Surrogate-model predictions for possibly hypothetical materials:

amorphous SiO2/HfO2 with an oxide layer of Gd, at 3.6×10¹⁴ cations/cm² by ML-r²SCAN (remark: a learned potential made the glass; this method failed a lab check; the HfO2 is largely crystalline) → threshold-voltage change (ΔVTH) -0.446 V
F8 Ir2 Sn1(01-1) surface (space group P-1), from the bulk band edges by ML-HSE → ionization potential 7.12 eV
SrCa2Sb3S9 (space group P-1), Sb on Sr's site by ML-r2SCAN+rVV10 with HSE06 band edges (remark: further charges may be stable) → ε(0/+) − Ev 1.10 eV
Ba1 Cu1 Sr1 (space group P6_3mc) by ML-r²SCAN → incompressibility 13.9 GPa
Cd1 Se5 Zn4 (space group R3m), interstitial Se (Se(i)) diffusion, path: the easiest by ML-r2SCAN on a learned potential's paths → migration barrier 0.24 eV
Cu1 Nb6 Rh1 Ti3 Y1 (space group Pm) by ML-r²SCAN → mean linear CTE at room temperature 7.9 10⁻⁶/K
Sc2PbP (space group R-3m) by ML-r2SCAN+rVV10 → incompressibility 81 GPa
amorphous Cu42Ba33Ti14Ge11 oxide by ML-r2SCAN+rVV10 (remark: a learned potential made the glass) → ρ 5.16 g/cm3
NbIr3 contact to F-terminated diamond(100) by ML-r²SCAN → γ_int -1.15 J m⁻²
a-Zn–Zr–Al–O (39.8 at.% Zn, 5.6 at.% Zr, 1.4 at.% Al and 53.2 at.% O) by ML-r²SCAN (remark: a learned potential made the glass) → static dielectric constant 14.1
RhSn2 on InGaP2(110) by ML-r²SCAN → γ_int 0.79 J m⁻²
Mo1 Sn6 Ta6 Ti9 (space group C222) by ML-r²SCAN → plasma energy 2.58 eV
Cs2NpSe3 (space group C2/m) by ML-r2SCAN+rVV10 → effective mass of electrons 12.6 m₀
a-Al–Zn–B–O (19.7 at.% Al, 18.3 at.% Zn, 5.7 at.% B and 56.3 at.% O) by ML-r2SCAN+rVV10 (remark: a learned potential made the glass) → Young's modulus E 105 GPa
Al1 Ca4 Ga7 O16 (space group Pna2_1) by ML-r²SCAN → effective mass of electrons 0.39 m₀
Se4 Si1 Sn2 (space group P2_1/m) by ML-r2SCAN+rVV10 → mh* 0.55 m₀